Surrogate-model predictions

Within ML-estimated r2SCAN+rVV10, cubic trivanadium silicide (111) deposited on cubic calcium oxide (100) (remark: this method failed a lab check: work of separation) is found to have a W_sep of 1.78 J/m².
Within ML-estimated r2SCAN+rVV10, hexagonal Ru₇B₃(0001) deposited on rhombohedral RbLuSe₂(0001) (remark: this method failed a lab check: work of separation) is found to have a W_sep of 0.62 J/m².
Pm-3m NbIr3(111) on Fm-3m HoS(100) was studied in ML-estimated r2SCAN+rVV10, where its W_sep equals 2.47 J/m².
hexagonal niobium gallium carbide (0001) deposited on orthorhombic Ti₆Ge₅(010) was studied in ML-estimated r2SCAN+rVV10, where its W_sep equals 4.23 J/m².
Fm-3m CsF(100) on Im-3 IrP3(100) was studied in ML-estimated r2SCAN+rVV10, where its W_sep equals 0.33 J/m².
Within ML-estimated r2SCAN+rVV10, Pnma TiB(101) on P-3m1 Ti2O(0001) is found to have a W_sep of 5.34 J/m².
Within ML-estimated r2SCAN+rVV10, rutile ruthenium dioxide (110) deposited on pyrite-type palladium diantimonide (110) is found to have a W_sep of 1.63 J/m².
tetragonal Hf₃Si₂(111) deposited on monoclinic arsenic telluride (001) was studied in ML-estimated r2SCAN+rVV10 (remark: this method failed a lab check: work of separation), where its W_sep equals 2.64 J/m².